A fitted model's guesses for known or invented materials (not first-principles results)

Cd<sub>2</sub>PbSe<sub>3</sub> in Cc by ML-r2SCAN+rVV10 and r2SCAN -> size of hydrostatic d 5.4 pC/N
CrTaCaSr<sub>2</sub>O<sub>8</sub> in P-4 by ML-r2SCAN and HSE06 -> total infrared intensity 15797 km/mol
CrHg<sub>2</sub>KCl<sub>8</sub> in P-1 by ML-r2SCAN+U+rVV10 shifted to the HSE06 gap -> predicted onset above band gap 0.22 eV
Ca2ScWO6 in P1 by ML-r2SCAN+U and HSE06 -> largest shear thickness coupling k2 4 %
Au<sub>12</sub>PdCuZn<sub>2</sub>Y<sub>2</sub> in P-4m2 by ML-r²SCAN -> interband ε2 (1 eV) 38
Ca5TlIn2Sb3F8 in Cmmm, at 300 K by ML-r2SCAN+rVV10 -> median free path (heat carriers) 11 nm
PuAuCsS<sub>3</sub> in Cmcm by ML-r2SCAN+rVV10 -> electron mass (along c) 8 m_e
SnGaSr in P6<sub>3</sub>/mmc by ML-r²SCAN -> longitudinal sound speed 4.0 km/s